Machine-learning estimates, not calculations

Formula & Method & Remark & Work of separation (WoS) [J/m2] \\
\hline
Pnma TiB (101)/P4/mmm TaRu (101) junction & estimated r2SCAN+rVV10 & - & 4.8 \\
Pm3̄m PrB₆ (111)/P4̄m2 AlGaAs₂ (100) [zincblende (110)] junction & estimated r2SCAN+rVV10 & this method failed a lab check: work of separation & 0.9 \\
Pnnm CaBr₂ (010)/I4/mmm Sr₄P₂O (001) junction & estimated r2SCAN+rVV10 & - & 0.4 \\
P6/mmm YSi2(11-20) on Cmcm ZrTe5(010) & estimated r2SCAN+rVV10 & - & 0.4 \\
P63/mmc CrSb(0001) on Fm-3m SrF2(111) & estimated r2SCAN+rVV10 & this method failed a lab check: work of separation & 1.1 \\
Pm3̄m CoAl (100)/P6/mmm NbAu₂ (112̄0) junction & estimated r2SCAN+rVV10 & - & 5.3 \\
P2₁/m ZrTe₃ (001)/Im3̄m Fe (110) junction & estimated r2SCAN+rVV10 & - & 1.5 \\
Pm3̄m TiRe (100)/Pbcm TlF (001) junction & estimated r2SCAN+rVV10 & this method failed a lab check: work of separation & 1.5 \\
I4₁md TaP (001)/Pn3̄m Ag₂O (100) junction & estimated r2SCAN+rVV10 & this method failed a lab check: work of separation & 4.8 \\
Fm3̄m NiSi₂ (111)/Pm3̄m HfRu (100) junction & estimated r2SCAN+rVV10 & - & 4.6 \\
Pnma NiGe(101) on P63/mmc Cr2AlC(10-10) & estimated r2SCAN+rVV10 & - & 2.3 \\
Imm2 Cu₂SnTe₃ (010)/Fd3̄m MgCu₂ (111) junction & estimated r2SCAN+rVV10 & - & 1.4 \\
P-4m2 InGaSb2(001) [zincblende (100)] on Pnnm CaCl2(100) & estimated r2SCAN+rVV10 & - & 0.2 \\
Pmmn Cu₃Sn (001)/P6₃/mmc PtSn (101̄0) junction & estimated r2SCAN+rVV10 & - & 2.2 \\
Pnma Ir3Si4(100) on F-43m CuBr(100) & estimated r2SCAN+rVV10 & this method failed a lab check: work of separation & 1.4 \\
P4/mmm CoPt (100)/P3̄m1 Co₂AlSi₂ (112̄0) junction & estimated r2SCAN+rVV10 & - & 4 \\